Surrogate-model predictions

* h-BN (P63/mmc), Cd on B's site next to P on B's site: ML-HSE06 (remark: shallow levels aren't counted) 0/-1 level relative to the VBM 3.82 eV
* 4H-SiC (P63mc), substitutional titanium on the silicon sublattice next to interstitial carbon: ML-predicted HSE06 charge-conserving binding energy for Ti_Si(0) + C_i(-2) → Ti_Si–C_i(-2) 1.52 eV
* bixbyite In2O3, Si_int with charge 0: surrogate r2SCAN migration barrier 1.54 eV
* wurtzite GaN, 1NN complex of H at an interstitial site with Se substituting for N: estimated HSE06 binding energy (positive if they attract) (Se_N(+1) + H_i(-1) → Se_N–H_i(0)) 0.85 eV
* alpha-quartz SiO2, As-on-Si substitution immediately neighbouring substitutional Cu on the Si site: estimated HSE06 binding energy when E_F lies at the conduction band's bottom -1.32 eV
* α-Al₂O₃, C-on-O substitution adjacent to vanadium at an interstitial site: ML-estimated HSE binding energy of the complex (positive = bound) for neutral pair from neutral constituents 5.33 eV
* rhombohedral LaAlO3, single Sb atom replacing Al with Fe at a site normally held by La as its nearest neighbour: ML-estimated HSE06 binding energy with the Fermi level at mid-gap 0.69 eV
* monoclinic Ga2O3, Li on Ga's site next to Nb on Ga's site: ML-HSE06 (remark: shallow levels aren't counted) 0/-1 level, VBM-referenced 3.74 eV
* zinc-blende AlAs, nearest-neighbor pair of a Cl atom occupying an As site and B in place of one Al atom: surrogate HSE06 (remark: shallow levels aren't counted) thermodynamic +1/0 level above the valence band 1.31 eV
* monoclinic HfO2 (P21/c), nearest-neighbor pair of a Na_i interstitial and an arsenic atom occupying a hafnium site: estimated HSE06 association energy for As_Hf(-1) + Na_i(+1) → As_Hf–Na_i(0) 0.66 eV
* bcc Ta, Ta-site O with an adjacent Ta vacancy: estimated r2SCAN migration enthalpy 1.05 eV
* CaF2 (Fm-3m), sodium substituting for calcium beside gallium in place of one calcium atom: ML-HSE06 (remark: shallow levels aren't counted) CBM-referenced depth of ε(0/-2) 1.82 eV